ML estimates for real and hypothetical materials.

With ML-r2SCAN+rVV10, we obtain for monoclinic Pt5Se4(001)/orthorhombic indium oxyfluoride (101) (remark: this method failed a lab check) an interfacial work of separation of 0.7 J/m². With ML-r2SCAN+rVV10, we obtain for P-3m1 ZrS2(0001) on Fm-3m Li2Se(111) (remark: this method failed a lab check) an interfacial work of separation of 0.3 J/m². With ML-r2SCAN+rVV10, we obtain for Pu2C3-type yttrium sesquicarbide (100)/tetragonal barium titanate (100) (remark: this method failed a lab check) an interfacial work of separation of 2.3 J/m². With ML-r2SCAN+rVV10, we obtain for monoclinic copper germanium sulfide (010)/α-B6O(10-11) (remark: this method failed a lab check) an interfacial work of separation of 2.4 J/m². With ML-r2SCAN+rVV10, we obtain for α-SnWO4(110)/trigonal CaMg2As2(0001), coincidence cell 3 (remark: this method failed a lab check) an interfacial work of separation of 0.8 J/m². Calculations on tetragonal lithium hydroxide (001)/cubic PdCu3(110) with ML-r2SCAN+rVV10 (remark: this method failed a lab check) yield an interfacial work of separation of 0.8 J/m². Calculations on bcc tantalum(110)/cubic magnesium aluminate (111), coincidence cell 2 with ML-r2SCAN+rVV10 (remark: this method failed a lab check) yield an interfacial work of separation of 2.8 J/m². Calculations on cubic iron rhodium (110)/monoclinic Ba2Bi2O5(100) with ML-r2SCAN+rVV10 (remark: this method failed a lab check) yield an interfacial work of separation of 1.3 J/m². Calculations on monoclinic hafnium oxide (11-1)/orthorhombic strontium zinc oxide (100), coincidence cell 2 with ML-r2SCAN+rVV10 (remark: this method failed a lab check) yield an interfacial work of separation of 1.3 J/m². Calculations on tetragonal strontium tungstate (101)/rhombohedral cesium oxide (0001) with ML-r2SCAN+rVV10 (remark: this method failed a lab check) yield an interfacial work of separation of 0.5 J/m². Calculations on rock-salt potassium fluoride (100)/cubic Cu3Au(100) with ML-r2SCAN+rVV10 (remark: this method failed a lab check) yield an interfacial work of separation of 0.6 J/m². With ML-r2SCAN+rVV10, we obtain for P63/mmc Mg(0001) on I-42d CuInSe2(101) (remark: this method failed a lab check) an interfacial work of separation of 1.0 J/m².